{"compound": "C₁₄H₆BiClFr₂O₄", "space_group": "P1̄, #2", "method": "ML-r2SCAN+rVV10 shifted to the HSE06 gap", "long-wavelength refractive index": 1.87}
{"compound": "MgScMn2O6", "space_group": "P1", "method": "ML-r2SCAN+U shifted to the HSE06 gap", "long-wavelength refractive index": 2.45}
{"compound": "Ge₂ClF₃", "space_group": "P2₁2₁2₁, #19", "method": "ML-r2SCAN+rVV10 shifted to the HSE06 gap", "long-wavelength refractive index": 1.82}
{"compound": "CsKAl₂Cl₈", "space_group": "R3̄, #148", "method": "ML-r2SCAN+rVV10 shifted to the HSE06 gap", "long-wavelength refractive index": 1.61}
{"compound": "RbCeTe₂", "space_group": "R3̄m, #166", "method": "ML-r2SCAN+rVV10 shifted to the HSE06 gap", "long-wavelength refractive index": 2.24}
{"compound": "CaUCl₆", "space_group": "R3̄, #148", "method": "ML-r2SCAN+U shifted to the HSE06 gap", "long-wavelength refractive index": 1.72}
{"compound": "OAu2P4", "space_group": "Fddd", "method": "ML-r2SCAN shifted to the HSE06 gap", "long-wavelength refractive index": 3.25}
{"compound": "Gd2Mn4InSnO12", "space_group": "R3", "method": "ML-r2SCAN+U shifted to the HSE06 gap", "long-wavelength refractive index": 2.43}
{"compound": "FrCa2ClO6", "space_group": "R3", "method": "ML-r2SCAN shifted to the HSE06 gap", "long-wavelength refractive index": 1.75}
{"compound": "Ca₃Al₄V₆O₂₄", "space_group": "P1̄, #2", "method": "ML-r2SCAN+U shifted to the HSE06 gap", "long-wavelength refractive index": 1.97}
{"compound": "C₅H₉DyN₂O₈", "space_group": "C222₁, #20", "method": "ML-r2SCAN+rVV10 shifted to the HSE06 gap", "long-wavelength refractive index": 1.595}
{"compound": "CaHgGa₂Br₈", "space_group": "R3̄, #148", "method": "ML-r2SCAN+rVV10 shifted to the HSE06 gap", "long-wavelength refractive index": 1.92}